Machine-learning estimates, not calculations

sinoite (Si2N2O), B on the Si sublattice and the Ti_Si substitutional defect on neighbouring sites by ML-estimated HSE06 -> binding energy (Fermi level at the conduction band's bottom) -0.89 eV
HfZrO4 in Pc, B on Hf's site next to Si on Zr's site, an ordered alloy by ML-HSE06 (remark: shallow levels aren't counted) -> +2/+1 thermodynamic level below the CBM 4.82 eV
bixbyite Y2O3, first-neighbour pair formed by an interstitial Li atom and Hf substituting for Y by ML-HSE06 -> stabilization energy of the pair in Hf_Y(0) + Li_i(+1) → Hf_Y–Li_i(+1) 0.19 eV
rhombohedral LaAlO3, interstitial H atoms in the +1 charge state by ML-r2SCAN -> kinetic barrier to long-range diffusion 0.5 eV
garnet Y3Al5O12, Cr_int^+3 by ML-predicted HSE06 -> energy barrier for diffusion (excluding formation) 1.08 eV
monoclinic HfO2, Fe on Hf's site next to S on O's site by ML-estimated HSE06 (remark: shallow levels aren't counted) -> +3/+2 thermodynamic level (from VBM) 1.7 eV
ZrSiO4 in I41/amd, V_Si defect paired with Li substituting for Si at nearest-neighbour distance by estimated HSE06 (remark: shallow levels aren't counted) -> energy of the -3/-4 transition above the valence band top 3.25 eV
zinc-blende ZnSe, Bi(i) carrying total charge +2 by ML-estimated r2SCAN -> migration barrier 1.1 eV
2H-WS2, Be occupying one W site immediately neighbouring Cd at a site normally held by W by ML-HSE06 -> neutral-state association energy 1.21 eV
4H-SiC, Al_C-H_i pair by ML-estimated HSE06 (remark: shallow levels aren't counted) -> E_C − ε(+2/+1) 2.82 eV
rutile SnO2, Sb substituting for Sn beside Ca substituting for Sn by surrogate HSE06 -> binding energy (positive if they attract) (between neutral defects) 2.69 eV
bixbyite Sc2O3, chlorine replacing an oxygen atom paired with sodium substituting for scandium by estimated HSE06 -> binding energy (positive if they attract) (Cl_O(0) + Na_Sc(-2) → Cl_O–Na_Sc(-2)) 0.7 eV
monoclinic ZrO2, substitutional Hf on the Zr sublattice beside a Fe atom occupying a Zr site by ML-HSE06 -> binding energy (positive if they attract) (Fermi level at the host's own trapped hole's level) 0.01 eV
wurtzite GaN, 1NN complex of the Te-on-N substitution with a single Fe atom replacing Ga by ML-estimated HSE06 -> pair binding energy at total charge +1 0.32 eV
BN, interstitial Cd atoms [+2], hexagonal by surrogate HSE06 -> migration barrier 0.33 eV
bixbyite In2O3, complex of the Y-on-In substitution and Si substituting for O at nearest-neighbour separation by ML-estimated HSE06 (remark: shallow levels aren't counted) -> 0/-1 ionization level above the VBM 2.53 eV
hexagonal La2O3 in P-3m1, Zr_La substitutional defect with one P atom in place of a host La atom as its nearest neighbour by ML-HSE06 -> fixed-charge binding energy (q = -3) 0.78 eV
fluorite CaF2, P occupying one F site in the first coordination shell of one Al atom in place of a host Ca atom by ML-estimated HSE06 -> binding energy (positive if they attract) (Al_Ca(+1) + P_F(+6) → Al_Ca–P_F(+7)) -0.08 eV
zinc-blende GaSb in F-43m, one Si atom in place of a host Ga atom and K occupying one Ga site side by side by estimated HSE06 (remark: shallow levels aren't counted) -> transition level below conduction band (+1/0) 0.68 eV
In0.5Ga0.5As, with In and Ga in alternate (001) planes (the real alloy is mostly random), Li on the Ga site next to substitutional Si on the In sublattice by ML-estimated HSE06 -> binding energy of the pair in charge state 0 0.5 eV
wurtzite AlN, single Ti atom replacing Al and As occupying one N site on neighbouring sites by ML-predicted HSE06 (remark: shallow levels aren't counted) -> transition level above valence band (0/-1) 4.76 eV
zinc-blende ZnS, nearest-neighbour pair of a vacancy left by a missing S atom and interstitial Zn by ML-estimated HSE06 -> binding energy (positive if they attract) (v_S(-1) + Zn_i(0) → v_S–Zn_i(-1)) 2.04 eV
beta-Ga2O3 in C2/m, C_Ga-Cl_O pair by surrogate HSE06 (remark: shallow levels aren't counted) -> thermodynamic +2/0 level above the valence band 3.89 eV
zinc-blende AlAs, Ni atom at an interstitial site [+1] by ML-estimated r2SCAN -> migration barrier 0.31 eV